I4/m Nb5Te4(100) on Fm-3m CdO(100) | ML-r²SCAN+rVV10 (remark: this method failed a lab check) | work of separation per unit area 0.5 J/m2
rhombohedral CdCl2(0001)/hexagonal Cr2AlC(10-10) stack | ML-r²SCAN+rVV10 (remark: this method failed a lab check) | work of separation per unit area 0.3 J/m2
cubic Ar(100)/orthorhombic PtSi(100) stack | ML-r²SCAN+rVV10 (remark: this method failed a lab check) | work of separation per unit area 0.2 J/m2
tetragonal Th2N2Te(102)/orthorhombic BaMgF4(010) stack | ML-r²SCAN+rVV10 (remark: this method failed a lab check) | work of separation per unit area 0.7 J/m2
orthorhombic perovskite NaMgF3(010)/α2-Ti3Al(0001) stack | ML-r²SCAN+rVV10 (remark: this method failed a lab check) | work of separation per unit area 1.3 J/m2
R-3 Te4O9(0001) on I4/mcm Co2B(101) | ML-r²SCAN+rVV10 (remark: this method failed a lab check) | work of separation per unit area 1.6 J/m2
cubic SrMg(110)/cubic CoSi(100) stack, fit 3 | ML-r²SCAN+rVV10 (remark: this method failed a lab check) | work of separation per unit area 2.2 J/m2
cubic BaF2(111)/cubic BAs(110) stack | ML-r²SCAN+rVV10 (remark: this method failed a lab check) | work of separation per unit area 0.5 J/m2
orthorhombic W2C(010)/hexagonal Mg(0001) stack | ML-r²SCAN+rVV10 (remark: this method failed a lab check) | work of separation per unit area 3.0 J/m2
trigonal GeO2(10-10)/Zr3GaP(111) (Pm-3m) stack | ML-r²SCAN+rVV10 (remark: this method failed a lab check) | work of separation per unit area 3.7 J/m2
tetragonal NbAs(101)/cubic Fe(110) stack | ML-r²SCAN+rVV10 (remark: this method failed a lab check) | work of separation per unit area 3.7 J/m2
cubic ZrRu(110)/orthorhombic ScAlN2(100) [wurtzite (11-20)] stack | ML-r²SCAN+rVV10 (remark: this method failed a lab check) | work of separation per unit area 2.7 J/m2
Pnma SnS(100) on C2/m AlNbO4(001) | ML-r²SCAN+rVV10 (remark: this method failed a lab check) | work of separation per unit area 0.3 J/m2
rhombohedral Ni3C(01-12)/bcc Nb(110) stack, fit 3 | ML-r²SCAN+rVV10 (remark: this method failed a lab check) | work of separation per unit area 4.7 J/m2
I-42d CuInS2(101) on Fd-3m Ge(100), fit 2 | ML-r²SCAN+rVV10 (remark: this method failed a lab check) | work of separation per unit area 1.2 J/m2
Fm-3m Al(100) on I-42m Cu2CdGeTe4(001) | ML-r²SCAN+rVV10 (remark: this method failed a lab check) | work of separation per unit area 0.9 J/m2